AgCaS₃Sc (space group P2₁/m, monoclinic), Sm at the Ag position by ML-r²SCAN with HSE06 band edges (remark: further charges may be stable; 4f levels left out) -> charge-state transition level (0/+1) referenced to the VBM 1.46 eV
Li31MnO8SCl15 (space group P4mm), Zn on Li's site by ML-r²SCAN with HSE06 band edges (remark: further charges may be stable) -> charge-state transition level (0/+1) referenced to the VBM 3.48 eV
MgZn2O3 (space group Imm2), interstitial H by ML-r²SCAN with HSE06 band edges (remark: further charges may be stable) -> charge-state transition level (0/+1) referenced to the VBM 3.17 eV
monoclinic RbC₄O₃N₂H₄Cl (space group P2₁/c, no. 14), point defect O_C by ML-r²SCAN with HSE06 band edges (remark: further charges may be stable) -> charge-state transition level (0/+1) referenced to the VBM 1.07 eV
ScSe2 (space group C2/m), As on Se's site by ML-r²SCAN with HSE06 band edges (remark: further charges may be stable) -> charge-state transition level (0/+1) referenced to the VBM 0.18 eV
tetragonal AgCd₂GaS₄ (space group I4̄2m, no. 121), point defect F_S by ML-hybrid DFT (HSE06) (remark: further charges may be stable) -> charge-state transition level (0/+1) referenced to the VBM 2.02 eV
cubic Pr₃Cu₃Sb₄ (space group I4̄3d, no. 220), point defect Va_Sb by ML-r²SCAN with HSE06 band edges (remark: further charges may be stable; 4f levels left out) -> charge-state transition level (0/+1) referenced to the VBM 0.46 eV
monoclinic K₂MgZrSe₄ (space group P2/m, no. 10), point defect Va_Se by ML-hybrid DFT (HSE06) (remark: further charges may be stable) -> charge-state transition level (0/+1) referenced to the VBM 1.59 eV